Rough figures, taken from calculations and perturbed at random.

The approximate DFT-r2SCAN top of the highest hop in which the guest moves for vacancy-mediated Mg diffusion on the W sublattice in wolfram is 0.58 eV.
If approximate r2SCAN+rVV10 with HSE06 band edges is used for a vertical MoTeS/MoSSe heterostructure of monolayers (remark: this method failed a lab check: barrier for holes), the resulting hole barrier from the lower sheet into the upper is 0.9 eV.
Approximate DFT-r2SCAN | Hf-site Ti paired with Hf-site Si in o-hafnium dioxide (Pca2_1) | transition level above valence band (-2/-3) | 4.39 eV
For Zr-site Y paired with O-site C in monoclinic hafnium zirconate (Pc, ordered mixed crystal), the lowest energy found relative to the nearest pair (charge -3, 4.03 Å apart) expected from approximate DFT-r2SCAN is -0.55 eV.
In this work, the binding energy (positive if they attract) (Sc_Hf(-1) + F_i(-1) → Sc_Hf–F_i(-2)) for Sc on Hf's site next to interstitial F in monoclinic HfO2 (P21/c) (remark: Sc_Hf–F_i can rearrange into a lower defect; F_i can rearrange into a lower defect) at the approximate PBE0 level is about -0.12 eV.
With exchange and correlation described by approximate HSE06+SOC, the electron barrier from the first layer into the second for an In0.75Al0.25As0.3125P0.6875/InP heterostructure, (001) orientation, at the in-plane lattice constant of InP is 0.10 eV.
According to approximate DFT-r2SCAN, the activation energy of diffusion for vacancy-mediated Ru diffusion on the Ag sublattice in metallic silver equals about 1.91 eV.
The short answer is that the approximate DFT-r2SCAN solute-vacancy binding energy (positive if they attract) for vacancy-mediated Nb diffusion on the Cu sublattice in copper is about 0.06 eV.
Based on approximate DFT-r2SCAN, the shift of the band offsets (In0.5Al0.5As less In0.5Ga0.5As) for an interfacial B impurity occupying the Al, Ga or In site in the In0.5Al0.5As-on-In0.5Ga0.5As(001) heterostructure (impurity sheet density 1.44×10¹⁴ cm⁻²) is estimated at -0.04 eV.
Next is amorphous HfO2 with a crystalline Ti3Nb metal gate (remark: a learned potential made the glass), where approximate DFT-r2SCAN puts the unrelaxed work of separation at about 4.56 J/m².
With approximate DFT-r2SCAN, the lowest energy found relative to the nearest pair (charge 0, 4.16 Å apart) for Al-site Zn paired with O-site Cl in α-aluminium oxide (R-3c) is 0.6 eV.
